Learned estimates of DFT results for known or invented materials:

Within ML-r2SCAN with HSE06 band edges, substitutional C on the O site in Co3 O14 P4 in P-1 (remark: further charges may be stable) is found to have an acceptor level (0/-) above Ev of 1.5 eV.